- V2W2S11 in No. 2, (010)-oriented surface: ML-r2SCAN+U ionization potential 5.32 eV
- Cu3US4 in No. 215, (100)-oriented surface: ML-DFT (r2SCAN) ionization potential 4.77 eV
- CuMgNb2O7 in P-1, (110) surface: ML-r2SCAN+U+rVV10 ionization potential 7.24 eV
- Sr21B6N20 in No. 1, (110)-oriented surface: ML-DFT (r2SCAN) ionization potential 2.20 eV
- BaBe2S3 in No. 63, (130)-oriented surface: ML-r2SCAN+rVV10 ionization potential 5.32 eV
- KAgTe in No. 129, (001)-oriented surface: ML-DFT (r2SCAN) ionization potential 2.63 eV
- NaBr in No. 186, (0001)-oriented surface: ML-r2SCAN+rVV10 ionization potential 7.14 eV
- KHgAuSnTe4 in C2, (10-1) surface: ML-DFT (r2SCAN) ionization potential 5.16 eV
- KSbAs2S6 in P21, (001) surface: ML-DFT (r2SCAN) ionization potential 5.38 eV
- CaLa2Co2PuO8 in No. 123, (001)-oriented surface: ML-DFT (r2SCAN) ionization potential 3.49 eV
- Cs2PbS3 in No. 15, (13-3)-oriented surface: ML-r2SCAN+rVV10 ionization potential 4.55 eV
- KGdSiS4 in No. 4, (011)-oriented surface: ML-r2SCAN+rVV10 ionization potential 5.26 eV